Estimates for ideal, clean interfaces

{"compound": "hexagonal Co(10-11) on top of orthorhombic NiSb2(110)", "method": "ML-r2SCAN+rVV10", "work of separation per unit area [J/m2]": 3.04}
{"compound": "P6/mmm HfB2(10-11) on P6422 TaSi2(10-10)", "method": "ML-r2SCAN+rVV10", "work of separation per unit area [J/m2]": 3.22}
{"compound": "cubic Pb(111) on top of trigonal CaMg2Sb2(0001)", "method": "ML-r2SCAN+rVV10", "remark": "this method failed a lab check: work of separation", "work of separation per unit area [J/m2]": 0.68}
{"compound": "trigonal Tm2O2S(0001) on top of rhombohedral Al2O3(0001)", "method": "ML-r2SCAN+rVV10", "work of separation per unit area [J/m2]": 1.33}
{"compound": "cubic Co2FeAl(110) on top of cubic Nb(100)", "method": "ML-r2SCAN+rVV10", "work of separation per unit area [J/m2]": 4.06}
{"compound": "cubic Ni3Ge(111) on top of cubic YPt3(111)", "method": "ML-r2SCAN+rVV10", "work of separation per unit area [J/m2]": 3.42}
{"compound": "V(110) on a RuO2(100) (rutile structure) substrate", "method": "ML-r2SCAN+rVV10", "remark": "this method has passed no lab check, and failed one on pairs that react", "interface separation energy [J/m2]": 5.92}
{"compound": "hexagonal NbAu2(11-20) on top of hexagonal CaP(10-10)", "method": "ML-r2SCAN+rVV10", "remark": "this method failed a lab check: work of separation", "work of separation per unit area [J/m2]": 2.27}
{"compound": "cubic Cu15Si4(100) on top of cubic ThGe(100)", "method": "ML-r2SCAN+rVV10", "work of separation per unit area [J/m2]": 2.31}
{"compound": "cubic NiSi2(111) on top of monoclinic Ag2ZnSiS4(010)", "method": "ML-r2SCAN+rVV10", "remark": "this method failed a lab check: work of separation", "work of separation per unit area [J/m2]": 1.04}
{"compound": "rhombohedral RbHoSe2(10-14) on top of orthorhombic V2MoO8(010)", "method": "ML-r2SCAN+rVV10", "work of separation per unit area [J/m2]": 0.97}
{"compound": "Fm-3m Pt(111) on Fm-3m LaBi(100)", "method": "ML-r2SCAN+rVV10", "work of separation per unit area [J/m2]": 2.63}